Learned estimates of DFT results for possibly hypothetical materials (not simulated directly):

film of calcium titanate (010) [Pnma] on tribarium silicate (110) [I4/mcm], fit 2 by ML-r2SCAN+rVV10 with HSE06 band edges => valence band discontinuity ΔEv (positive if higher in CaTiO₃) -0.6 eV
P63/mmc WSe2(0001) on P63/m Ca5P3O12F(11-20) by ML-r2SCAN+rVV10 with HSE06 band edges => valence band discontinuity ΔEv (positive if higher in WSe₂) 2.1 eV
film of copper gallium diselenide (101) [I4̄2d] on silicon carbide (110) [F4̄3m] by ML-r2SCAN+rVV10 with HSE06 band edges => valence band discontinuity ΔEv (positive if higher in CuGaSe₂) 0.9 eV
film of barium peroxide (001) [I4/mmm] on CuRhO₂(011̄2) [R3̄m] by ML-r2SCAN+rVV10 with HSE06 band edges => valence band discontinuity ΔEv (positive if higher in BaO₂) -0.8 eV
film of KDyS₂(101̄1) [R3̄m] on sodium selenide (111) [Fm3̄m] by ML-r2SCAN+rVV10 with HSE06 band edges (remark: 4f levels left out) => valence band discontinuity ΔEv (positive if higher in KDyS₂) -0.7 eV
film of hafnium silicate (101) [I4₁/amd] on strontium orthovanadate (0001) [R3̄m] by ML-r2SCAN+rVV10 with HSE06 band edges => valence band discontinuity ΔEv (positive if higher in HfSiO₄) 0.3 eV
Fm-3m LiBr(110) on Cmc21 Bi2SiO5(100) by ML-r2SCAN+rVV10 with HSE06 band edges => valence band discontinuity ΔEv (positive if higher in LiBr) 0.7 eV
film of gallium antimonide (110) [F4̄3m] on DyNiBi(110) [F4̄3m], fit 2 by ML-r2SCAN+rVV10 with HSE06 band edges (remark: 4f levels left out) => valence band discontinuity ΔEv (positive if higher in GaSb) -0.3 eV
film of cadmium diarsenide (100) [I4₁22] on magnesium germanium arsenide (110) [I4̄2d] by ML-r2SCAN+rVV10 with HSE06 band edges => valence band discontinuity ΔEv (positive if higher in CdAs₂) 0.1 eV
film of Cs₂Se₃(110) [Cmc2₁] on lanthanum niobate (110) [C2/c] by ML-r2SCAN+rVV10 with HSE06 band edges => valence band discontinuity ΔEv (positive if higher in Cs₂Se₃) 1.9 eV
film of strontium molybdate (001) [I4₁/a] on copper gallium sulfide (110) [I4̄2d] by ML-r2SCAN+rVV10 with HSE06 band edges => valence band discontinuity ΔEv (positive if higher in SrMoO₄) -3.2 eV
P21/c As2Se3(010) on Pm-3m SrTiO3(110) by ML-r2SCAN+rVV10 with HSE06 band edges => valence band discontinuity ΔEv (positive if higher in As₂Se₃) 1.4 eV